junction between Sr0.5Pb0.5TiO3 and BiAlO3 on SrTiO3(001)
functional: an ML model of a dielectric-dependent hybrid with spin–orbit coupling
remark: this method failed a lab check
electron barrier from the first layer into the second: -0.3 eV

junction between NaSbO3 and SrZr0.5Ti0.5O3 on Ba0.5Sr0.5TiO3(001)
functional: an ML model of a dielectric-dependent hybrid with spin–orbit coupling
remark: this method failed a lab check
electron barrier from the first layer into the second: 2.2 eV

junction between BiLuO3 and La0.5Bi0.5Al0.25Sc0.75O3 on Ba0.5Ca0.5ZrO3(001)
functional: an ML model of a dielectric-dependent hybrid with spin–orbit coupling
remark: this method failed a lab check
electron barrier from the first layer into the second: -0.1 eV

junction between β-Al0.75Ga1.25O3 and β-Al0.75In0.25GaO3 on β-Al0.5Ga1.5O3(010)
functional: an ML model of a dielectric-dependent hybrid with spin–orbit coupling
remark: this method failed a lab check
electron barrier from the first layer into the second: -0.3 eV

junction between KTaO3 and BaHf0.25Ge0.75O3 on BaTiO3(001)
functional: an ML model of a dielectric-dependent hybrid with spin–orbit coupling
remark: this method failed a lab check
electron barrier from the first layer into the second: 0.0 eV

junction between β-Al0.5In0.25Ga1.25O3 and β-Al1.5Ga0.5O3 on β-Al0.25In0.25Ga1.5O3(001)
functional: an ML model of a dielectric-dependent hybrid with spin–orbit coupling
remark: this method failed a lab check
electron barrier from the first layer into the second: 1.0 eV

junction between β-In2O3 and β-Al1.5In0.5O3 on β-Al0.5Ga1.5O3(−201)
functional: an ML model of a dielectric-dependent hybrid with spin–orbit coupling
remark: this method failed a lab check
electron barrier from the first layer into the second: 1.9 eV

junction between β-Al0.5In0.25Ga1.25O3 and β-AlGaO3 on β-Al1.5In0.25Ga0.25O3(001)
functional: an ML model of a dielectric-dependent hybrid with spin–orbit coupling
remark: this method failed a lab check
electron barrier from the first layer into the second: 0.8 eV